Crystal  Space group  Functional  Cohesive energy [eV/atom]
Mn2PdZrTe2  P-4m2  ML-DFT-r2SCAN  4.09
Pa2NiO6  P-1  ML-DFT-r2SCAN  6.98
ordered AlSb0.5As0.5  I-42d  ML-r²SCAN+rVV10  3.73
Li2Mg5Cd9Cl30  R-3  ML-r²SCAN+rVV10  3.10
aluminum monotelluride  I4/mcm  ML-r²SCAN+rVV10  3.40
Cu12As4O13  I-43m  ML-r²SCAN+rVV10  4.13
Cs4PbBr6  R-3c  ML-r²SCAN+rVV10  3.16
BaRa3Ca2Ag4  P2221  ML-DFT-r2SCAN  2.39
Cs4Li2Ta2BSe9  Amm2  ML-r²SCAN+rVV10  4.14
Ti2Ga2C  P63/mmc  ML-DFT-r2SCAN  5.20
ZrSi6  P-3m1  ML-DFT-r2SCAN  4.92
Cs2ThBr2Cl4  C2/m  ML-r²SCAN+rVV10  4.21
Si2O3(SO4)  Pmn21  ML-r²SCAN+rVV10  5.60
Ta2AlTe6  C2/m  ML-r²SCAN+rVV10  4.31
Ru4CdSi3  Pnma  ML-DFT-r2SCAN  5.48
Th16Au17In15  I-43m  ML-DFT-r2SCAN  4.66
La2NiTi3Si4  P-4m2  ML-DFT-r2SCAN  5.26
Ca4OF6  P212121  ML-DFT-r2SCAN  5.51
Pt2CuTc  P63mc  ML-DFT-r2SCAN  5.52
MnGaAlTe4  Pmn21  ML-r²SCAN+rVV10  3.36
Ti7Co2Re3Si8  P321  ML-DFT-r2SCAN  5.91
PdSbP  P-31c  ML-DFT-r2SCAN  3.64
K2HfZn2SiO7  P4/nmm  ML-DFT-r2SCAN  5.22
K3TlTiO2F4  Cm  ML-r²SCAN+rVV10  4.60